Q: What does ML-r2SCAN+rVV10 give for the Ga_Sb + Sb_Ga antisite pair in gallium(III) antimonide in No. 159 (charge: 0)?
A: The formation energy of a pair of neighbouring anti-site defects is 1.20 eV.